Machine-learning estimates.

[ML-r2SCAN+rVV10] (10-10) As1 Ge1 In1 O6 surface (No. 163): valence band maximum below the vacuum level = 7.88 eV
[ML-r2SCAN+rVV10 with HSE06 band edges] Sr3GeO (Pnma), Ga on Ge's site (remark: further charges may be stable): (1−/0) defect level above the top of the valence band = 0.24 eV
[ML-r2SCAN+rVV10] Br8 Ca7 F10 (No. 63): ΔEf = -3.12 eV/atom
[ML-r2SCAN with HSE06's shift] non-crystalline Nb0.49Ge0.35W0.13Al0.03O2.36 (remark: a learned potential made the glass; this method failed a lab check): estimated Eg (Tauc) = 4.31 eV
[ML-RPBE] (010) Ag1 Mo3 Te4 surface (No. 2): P adsorption energy (RPBE) = 0.11 eV
[ML-r2SCAN+rVV10 with HSE06 band edges] LuRh2(110)/LaNiSb(110) (F-43m) interface (remark: this method failed a lab check): Ec − EF at the interface = 0.28 eV
[an ML model of the study of adsorption in HSE06 (starting from r2SCAN's structures)] (31-1) Ir1 Mo1 Pd2 surface (No. 12): hydrogen adsorption energy calculated with the HSE06 hybrid functional = -0.81 eV
[ML-r2SCAN+rVV10 with HSE06 band edges] Al1 Ge1 P1 Sr2 (No. 11), antimony replacing germanium (remark: further charges may be stable): (1−/0) defect level above the top of the valence band = 0.83 eV
[ML-r2SCAN+D3] amorphous Ge34As6Se60 (remark: a learned potential made the glass): estimated gap without tail states = 1.59 eV
[ML-r2SCAN with HSE06's shift] non-crystalline Hf0.83Al0.17OxNy (N/(N+O) = 0.5) (remark: a learned potential made the glass; this method failed a lab check): estimated Eg (Tauc) = 3.33 eV
[ML-r2SCAN+U] Co1 Ge1 O4 Sr1 (No. 12): mh = 9.9 m₀
[ML-r2SCAN+rVV10] bilayer TiZrSe4 (remark: this method failed a lab check): work of separation = 0.308 J/m^2